Q: What does ML-r²SCAN+rVV10 give for amorphous (PbO)0.626(BaO)0.236(TeO2)0.113(Bi2O3)0.026 (remark: a learned potential made the glass)?
A: The average cation coordination is 4.34.

Task: estimate the ML-r2SCAN meta-GGA result for Ag2 Ba3 Ni1 (P4/mmm, no. 123).
Answer: stiffness matrix element C44 12.6 GPa

Q: What does ML-r2SCAN meta-GGA give for As1 Ca1 Se1 Y1 (R3m, no. 160)?
A: The total magnetic moment per atom is 0.000 μB per atom.

Task: estimate the ML-r2SCAN meta-GGA result for Ba2 Cu1 F14 Mg1 Sb2 (P-1, no. 2).
Answer: cohesive energy with SOC 4.42 eV/atom

Q: What does ML-r²SCAN+rVV10 give for the NaTaO3(120)–In(101) interface (remark: this method failed a lab check)?
A: The effective work of adhesion min(W_sep, 2γ_metal) is 0.417 J m⁻².

Q: What does ML-r2SCAN meta-GGA give for Cd6Co5Pd5Pt6W2 (Cmmm)?
A: The J_s is 0.090 T.

Q: What does ML-r2SCAN meta-GGA give for Al12 In8 La2 Mn3 (P4/mbm, no. 127)?
A: The plasma frequency along the direction where it is lowest is 2.07 eV.

Q: What does ML-r²SCAN+U give for MgZnCoF6 (P-31c)?
A: The transverse wave speed c_T is 3.20 km/s.